Machine-learning estimates, not calculations

ML-HSE06 predicts that Bi(i) [-1] in SiC (space group F-43m) (3C) has a hopping barrier for long-range diffusion of 1.79 eV.